Rough figures, taken from calculations and perturbed at random

{"compound": "3C-SiC", "system": "complex of a V_Si vacancy and a vacant Si site", "method": "approximate HSE06", "remark": "v_Si–v_Si(0) can rearrange into a lower defect; v_Si–v_Si(-2) can rearrange into a lower defect", "(0/-2) level measured from the valence band maximum [eV]": 1.78}
{"compound": "α-Al2O3", "system": "substitutional titanium on the aluminum sublattice", "method": "approximate HSE06", "transition level above valence band (+1/0) [eV]": 4.98}